Machine-learning estimates, not calculations

estimated r2SCAN gives F-site Te with an adjacent F vacancy with charge 0 in YF3 (orthorhombic) a diffusion barrier of 1.49 eV.
ML-HSE06 predicts that a complex of a Cu interstitial and an O atom at an interstitial site in alpha-Al2O3 [R-3c] has a binding energy of the neutral pair of 4.56 eV.
estimated HSE06 gives the Mn_Si substitutional defect immediately neighbouring Cd substituting for Si in silicon (remark: shallow levels aren't counted) a ε(0/-1) referenced to the valence band edge of 0.57 eV.
estimated r2SCAN predicts that P_int carrying total charge +1 in HfSiO4 [I41/amd] (zircon-type) has a long-range migration barrier of 1.17 eV.
ML-HSE06 predicts that a complex of an iodine atom occupying an oxygen site and nitrogen in place of one oxygen atom in InGaZnO4 [P2/m] (an ordered alloy) (remark: shallow levels aren't counted) has a +1/0 transition level relative to the CBM (downward) of 1.38 eV.
estimated HSE06 predicts that Se occupying one O site and the Ga-on-La substitution on neighbouring sites in A-type La2O3 (remark: shallow levels aren't counted) has an energy of the +8/+6 transition above the valence band top of 0.21 eV.
surrogate HSE06 gives the 1NN complex of N on the O sublattice with interstitial O in monoclinic ZrO2 [P21/c] a binding energy of the complex formed via N_O(+1) + O_i(0) → N_O–O_i(+1) of 2.19 eV.
surrogate HSE06 gives a nearest-neighbor pair of interstitial cobalt and antimony in place of one germanium atom in rutile GeO2 a binding energy of the pair in charge state +2 of -0.4 eV.